To the reader: each result here is what a machine-learned model estimates the named functional would give, not a calculation or measurement. Some random noise has been added.

Modelling an overlayer of Sn(100) on ZnAl2O4(001) (spinel structure) with 13.8 B atoms per square nanometre at the buried interface (remark: not checked against measurements) with ML-estimated r2SCAN, one finds that the work of separation is 0.5 J/m².
ML-estimated HSE06 puts the pair binding energy for an extra Pt atom between lattice sites immediately neighbouring one B atom in an interstitial position in SnO (remark: all defects neutral) at about 1.40 eV.
According to ML-estimated r2SCAN, the segregation energy (minimum dopant energy over interface sites minus its energy within the semiconductor) for the Mn_i defect at an interface site in the Mo3Ge/Si(110) stack (remark: an idealized interface) equals -2.8 eV.
For a system consisting of N on the Si sublattice where Eu meets Si(001) (remark: an idealized interface), the ML-estimated r2SCAN interface segregation energy is about -3.7 eV.
ML-estimated r2SCAN predicts the segregation energy (minimum dopant energy over interface sites minus its energy within the semiconductor) for the N_i defect where V meets Ge(001) (remark: an idealized interface) to be -3.12 eV.
